Estimates, from a fitted model

ML-estimated band gap [electronvolts]:
TlCr5Se7.92O0.08: 0.66
Mg2GaAgTe4: 1.90
KIn(SO4)2: 5.33
ErV2NdO8: 3.55
Te0.8Mn0.2O2: 2.76
CsPb0.75Sr0.25CO3F: 4.24
CsPbI2.32Br0.68: 1.97
MoBa0.3Pb1.7O5: 3.63
BaO3Ti0.88Zr0.12 (Pm-3m): 3.22
Ag2HgGeSe4 (I-4): 0.91
ordered Mg0.5Cd0.5SnN2: 1.66
NaSb0.95Nd0.05As2S6: 1.93
PbS2: 1.08
GaAs0.82Sb0.18 (F-43m): 0.98
Sn0.95Tb0.05O2: 3.97
GaSb0.7As0.3: 0.68
Na8SnO6 (R-3): 3.56
HfPtPb: 0.84
AlVMo0.92W0.08O7: 2.78
RbTbCdTe3: 1.76
Ca0.1Ba0.9Ga2Se4: 3.02
Mo0.77W0.23S2: 1.98
Sb2.94V0.06Te2NO11: 3.46
K3Nb9(TiO8)4: 3.20